Estimated by a model fitted to DFT

{"compound": "monoclinic HfO2", "system": "Ta incorporated on the Hf sublattice next to an interstitial C atom", "method": "ML-estimated hybrid DFT (HSE06)", "E_b (neutral defects, energy cost of separating the pair) [eV]": 1.69}
{"compound": "alpha-quartz GeO2", "system": "Ge vacancy next to an interstitial Li atom", "method": "ML-predicted hybrid DFT (HSE06)", "remark": "shallow levels aren't counted", "charge-state transition level (+/0) referenced to the VBM [eV]": 2.08}
{"compound": "InGaZnO4", "space_group": "P2/m, no. 10", "system": "interstitial Be atom next to an interstitial H atom, alloy in an ordered configuration", "method": "surrogate hybrid DFT (HSE06)", "E_b (Be_i•• + H_i• → (Be_i-H_i)•••, energy cost of separating the pair) [eV]": -0.54}
{"compound": "ordered Hf0.5Zr0.5O2", "space_group": "Pc, no. 7", "system": "Al incorporated on the Zr sublattice next to an interstitial Cu atom, alloy in an ordered configuration", "method": "ML-estimated hybrid DFT (HSE06)", "E_b (n-type limit, E_F = E_c, energy cost of separating the pair) [eV]": 0.34}
{"compound": "4H-SiC", "space_group": "P63mc", "system": "Mg on Si's site next to interstitial F", "method": "estimated hybrid DFT (HSE06)", "E_b (Mg_Si× + F_i• → (Mg_Si-F_i)•, energy cost of separating the pair) [eV]": 1.86}
{"compound": "Si-I", "system": "vacancy next to an interstitial vanadium atom", "method": "ML-hybrid DFT (HSE06)", "remark": "shallow levels aren't counted", "charge-state transition level (+/0) referenced to the VBM [eV]": 0.35}
{"compound": "A-type La2O3", "system": "Lu incorporated on the La sublattice next to Nb incorporated on the La sublattice", "method": "ML-hybrid DFT (HSE06)", "E_b (Lu_La× + Nb_La′′ → (Lu_La-Nb_La)′′, energy cost of separating the pair) [eV]": 0.18}
{"compound": "diamond-cubic Ge", "space_group": "Fd-3m, no. 227", "system": "diffusion of interstitial Hf, neutral", "method": "estimated DFT (r2SCAN)", "migration barrier [eV]": 1.72}
{"compound": "cassiterite (SnO2)", "system": "Si incorporated on the Sn sublattice next to an interstitial Li atom", "method": "ML-hybrid DFT (HSE06)", "E_b (Si_Sn• + Li_i• → (Si_Sn-Li_i)••, energy cost of separating the pair) [eV]": 0.03}
{"compound": "LiTaO3", "space_group": "R3c", "system": "Al migration by the interstitial mechanism, rhombohedral, charge +1", "method": "estimated DFT (r2SCAN)", "migration barrier [eV]": 1.47}
{"compound": "B1 MgO", "system": "Be incorporated on the Mg sublattice next to an interstitial Ni atom", "method": "estimated hybrid DFT (HSE06)", "remark": "shallow levels aren't counted", "charge-state transition level (+/0) referenced to the VBM [eV]": 3.96}
{"compound": "wurtzite AlN", "system": "Hf incorporated on the Al sublattice next to Mn incorporated on the Al sublattice", "method": "ML-hybrid DFT (HSE06)", "remark": "shallow levels aren't counted", "charge-state transition level (+/0) referenced to the VBM [eV]": 1.75}
{"compound": "wurtzite GaN", "system": "Li incorporated on the Ga sublattice next to an interstitial Mn atom", "method": "ML-predicted hybrid DFT (HSE06)", "E_b (Li_Ga′′ + Mn_i• → (Li_Ga-Mn_i)′, energy cost of separating the pair) [eV]": 2.27}
{"compound": "beta-Ga2O3", "space_group": "C2/m, no. 12", "system": "As incorporated on the Ga sublattice next to an O interstitial", "method": "ML-predicted hybrid DFT (HSE06)", "E_b (As_Ga× + O_i× → (As_Ga-O_i)×, energy cost of separating the pair) [eV]": 1.72}
{"compound": "wurtzite ZnO", "space_group": "P63mc, no. 186", "system": "P incorporated on the O sublattice next to a Zn vacancy", "method": "estimated hybrid DFT (HSE06)", "remark": "shallow levels aren't counted", "charge-state transition level (5+/3+) under the CBM [eV]": 2.04}
{"compound": "rock-salt TaC", "space_group": "Fm-3m, no. 225", "system": "V_C-mediated Au_C diffusion", "method": "ML-estimated DFT (r2SCAN)", "migration barrier [eV]": 3.97}
{"compound": "bixbyite In2O3", "space_group": "Ia-3", "system": "Ga on In's site next to Te on O's site", "method": "estimated hybrid DFT (HSE06)", "remark": "shallow levels aren't counted", "charge-state transition level (4+/2+) referenced to the VBM [eV]": 0.89}
{"compound": "theta-Al2O3", "system": "O vacancy next to an interstitial Be atom", "method": "estimated hybrid DFT (HSE06)", "remark": "shallow levels aren't counted", "charge-state transition level (2+/+) referenced to the VBM [eV]": 4.73}
{"compound": "anatase TiO2", "space_group": "I41/amd, no. 141", "system": "diffusion of interstitial Se, -2 charge state", "method": "ML-predicted DFT (r2SCAN)", "migration barrier [eV]": 1.09}
{"compound": "cubic GaAs", "system": "Ga-on-As antisite defect next to an interstitial Mn atom", "method": "estimated hybrid DFT (HSE06)", "remark": "shallow levels aren't counted", "charge-state transition level (0/-) referenced to the VBM [eV]": 0.94}
{"compound": "beta-Si3N4", "space_group": "P63/m", "system": "Be on Si's site next to Te on N's site", "method": "ML-hybrid DFT (HSE06)", "E_b (Be_Si× + Te_N• → (Be_Si-Te_N)•, energy cost of separating the pair) [eV]": 3.7}
{"compound": "sinoite (Si2N2O)", "system": "B incorporated on the Si sublattice next to Cu incorporated on the Si sublattice", "method": "ML-predicted hybrid DFT (HSE06)", "remark": "shallow levels aren't counted", "charge-state transition level (3-/4-) referenced to the VBM [eV]": 4.63}
{"compound": "baddeleyite (ZrO2)", "system": "Ag incorporated on the Zr sublattice next to Ga incorporated on the Zr sublattice", "method": "ML-estimated hybrid DFT (HSE06)", "E_b (Ag_Zr× + Ga_Zr× → (Ag_Zr-Ga_Zr)×, energy cost of separating the pair) [eV]": 1.13}
{"compound": "h-BN", "space_group": "P63/mmc, no. 194", "system": "K incorporated on the B sublattice next to an interstitial Cu atom", "method": "ML-estimated hybrid DFT (HSE06)", "remark": "shallow levels aren't counted", "charge-state transition level (2+/+) under the CBM [eV]": 5.41}
{"compound": "cubic Sc2O3", "space_group": "Ia-3, no. 206", "system": "Mg incorporated on the Sc sublattice next to P incorporated on the Sc sublattice", "method": "ML-estimated hybrid DFT (HSE06)", "remark": "shallow levels aren't counted", "charge-state transition level (2+/+) referenced to the VBM [eV]": 0.48}
{"compound": "cuprite (Cu2O)", "system": "Ag incorporated on the Cu sublattice next to P incorporated on the O sublattice", "method": "ML-hybrid DFT (HSE06)", "E_b (E_F = E_v + E_g/2, energy cost of separating the pair) [eV]": 0.09}
{"compound": "α-quartz SiO2", "space_group": "P3221, no. 154", "system": "diffusion of interstitial C, +4 charge state", "method": "estimated DFT (r2SCAN)", "migration barrier [eV]": 1.34}
{"compound": "zinc-blende ZnS", "space_group": "F-43m, no. 216", "system": "V_Zn-mediated Ge_Zn diffusion, -2 charge state", "method": "ML-estimated DFT (r2SCAN)", "migration barrier [eV]": 1.61}
{"compound": "cubic diamond (C)", "system": "C interstitial next to an interstitial Fe atom", "method": "estimated hybrid DFT (HSE06)", "remark": "shallow levels aren't counted", "charge-state transition level (2+/+) referenced to the VBM [eV]": 0.21}
{"compound": "ordered zinc-blende Si0.5Ge0.5", "space_group": "F-43m, no. 216", "system": "diffusion of interstitial Nb, +2 charge state", "method": "ML-predicted DFT (r2SCAN)", "migration barrier [eV]": 2.03}